Surrogate-model predictions

cubic CuI (110)/Sr2GeSe4 (100) junction / ML-estimated r²SCAN+rVV10 / work of separation 0.45 J/m²
I4/mcm Cr5B3(101) on P4/mmm FePt(001) / ML-estimated r²SCAN+rVV10 / work of separation 5.75 J/m²
RuO2 (100)/LaMg2 (110) junction / ML-estimated r²SCAN+rVV10 / work of separation 4.91 J/m²
TiTe2 (0001)/La2BiO2 (103) junction / ML-estimated r²SCAN+rVV10 / work of separation 0.68 J/m²
CoAl (110)/ZnTiO3 (10−14) (ilmenite structure) / ML-estimated r²SCAN+rVV10 (remark: this method failed a lab check: a work of adhesion's change between two substrates) / work of separation 1.82 J/m²
Ir (100)/hexagonal NbN (10-10) junction / ML-estimated r²SCAN+rVV10 / work of separation 3.4 J/m²
Pt3Si (11-1)/Mg (10-10) junction / ML-estimated r²SCAN+rVV10 / work of separation 3.06 J/m²
Pm-3m ErMg(111) on Fm-3m SrF2(111) / ML-estimated r²SCAN+rVV10 (remark: this method failed a lab check: work of separation) / work of separation 0.75 J/m²
Nb5Ge3 (110)/BaSb2O6 (10-11) junction / ML-estimated r²SCAN+rVV10 (remark: this method failed a lab check: work of separation) / work of separation 3.07 J/m²
P4/nmm LaSF(101) on Fm-3m LiF(100) / ML-estimated r²SCAN+rVV10 / work of separation 0.25 J/m²
Ta2Te3 (20-1)/KYS2 (0001) junction / ML-estimated r²SCAN+rVV10 (remark: this method failed a lab check: work of separation) / work of separation 0.29 J/m²
P63/mmc Ho(0001) on Im-3m Na(111) / ML-estimated r²SCAN+rVV10 / work of separation 1.17 J/m²
NbGa3 (112)/ZrB2 (0001) junction / ML-estimated r²SCAN+rVV10 / work of separation 3.93 J/m²
Cd (0001)/Ni3S2 (01-12) junction / ML-estimated r²SCAN+rVV10 / work of separation 1.73 J/m²
hexagonal La (0001)/VB (111) junction / ML-estimated r²SCAN+rVV10 / work of separation 2.95 J/m²
Cmcm VB(010) on Fm-3m InTe(100) / ML-estimated r²SCAN+rVV10 / work of separation 2.34 J/m²